According to ML-r2SCAN, Nb5Si3 on 4H-SiC(000-1) has an interface energy per unit area of 2.45 J/m2.
At the ML-r2SCAN level, RuSb on F-terminated diamond(110) shows an interface energy per unit area of -4.01 J/m2.